Machine-learning estimates, not calculations

At the estimated HSE06 level, a complex of an extra, interstitial cobalt atom and an extra, interstitial hydrogen atom in diamond shows a binding energy (positive if they attract) (Fermi level at mid-gap) of 1.45 eV. According to ML-HSE06, a K_Al substitution paired with Mg substituting for Al in zinc-blende AlAs (F-43m) (remark: shallow levels aren't counted) has a transition level above valence band (-2/-3) of 1.46 eV.